Surrogate-model predictions

ML-estimated r2SCAN gives As migration by the interstitial mechanism in SiC (space group P63mc) (4H, charge +1) a hopping barrier for long-range diffusion of 1.98 eV.